Machine-learning estimates, not calculations

Crystal; Space group; Case; Method; Remark; Result
diamond cubic Si; Fd-3m; interstitial Cr and a single As atom replacing Si on neighbouring sites; estimated HSE06; -; binding energy evaluated at the conduction band's bottom 0.16 eV
wurtzite GaN; -; N in place of one Ga atom next to an extra, interstitial H atom; surrogate HSE06; -; pair binding energy at total charge +3 0.48 eV
rutile SnO2; P42/mnm; interstitial Ni next to interstitial vanadium (V, which isn't a vacancy); ML-predicted HSE06; -; E_b for neutral defects (isolated defects minus complex) 0.84 eV
anatase (TiO2); -; substitutional Cl on the O sublattice next to a N atom occupying an O site; ML-predicted HSE06; -; defect-pair binding energy for Cl_O(+1) + N_O(+5) → Cl_O–N_O(+6) -0.21 eV
germanium; -; Ba on Ge's site next to Bi on Ge's site; estimated HSE06; shallow levels aren't counted; transition level above valence band (+1/0) 0.4 eV
AlN; P63mc; Fe(i), q = +3, wurtzite; ML-predicted HSE06; -; kinetic barrier to long-range diffusion 2.13 eV
α-Al2O3; -; interstitial lithium beside substitutional rhenium on the aluminum sublattice; ML-predicted HSE06; shallow levels aren't counted; ε(+3/+2) above the valence band maximum 2.53 eV
GaP; F-43m; interstitial cobalt diffusion, zinc-blende, charge +3; ML-estimated r2SCAN; -; kinetic barrier to long-range diffusion 1.22 eV
bulk 2H-MoS2; -; first-neighbour pair formed by Ti at a site normally held by Mo and Al at a site normally held by Mo; ML-HSE06; shallow levels aren't counted; location of ε(-1/-2) above the valence band edge 0.42 eV
zinc-blende GaAs; -; B_Ga-Ta_Ga complex; ML-predicted HSE06; -; complex binding energy for total charge 0 0.09 eV
ferroelectric orthorhombic HfO2; -; Y on Hf's site next to interstitial K; ML-estimated HSE06; shallow levels aren't counted; 0/-2 ionization level above the VBM 5.75 eV
fluorite CaF2; -; Mg on Ca's site next to Na on Ca's site; ML-estimated HSE06; -; pair binding energy at total charge +1 0.5 eV
4H-SiC; -; Ga on Si's site next to interstitial Cu; ML-estimated HSE06; -; complex binding energy with E_F at mid-gap 0.8 eV
alpha-quartz GeO2; P3121; chlorine atom occupying an oxygen site paired with a F_O substitution; surrogate HSE06; -; energy lowering upon pairing, Cl_O(+1) + F_O(+1) → Cl_O–F_O(+2) -0.3 eV
zinc-blende InP; F-43m; Sb substituting for In next to Sn at an In site; ML-estimated HSE06; shallow levels aren't counted; ε(+3/+2) measured down from the conduction band edge 0.81 eV
zinc-blende SiGe; -; Si vacancy paired with interstitial Be, an ordered alloy; surrogate HSE06; shallow levels aren't counted; +1/0 level relative to the VBM 0.13 eV